ML estimates for known or invented materials (not calculations)

| compound | theory | remark | electron injection barrier [eV] |
|---|---|---|---|
| Pm-3m LuPd(100)/Fd-3m C(100) stack | ML-r2SCAN+rVV10 with HSE06 band edges | this method failed a lab check | 4.29 |